Surrogate-model predictions

With ML-estimated r²SCAN+rVV10, we obtain for cubic CoSi<sub>2</sub>(111) with an orthorhombic IrSi(010) overlayer a work per unit area to separate the interface into two free surfaces of 3.1 J/m^2.